{"formula": "Ca2Ga3Sn", "sg": "No. 8", "xc": "ML-DFT (r2SCAN)", "DOS(EF) [per eV per atom]": 0.372}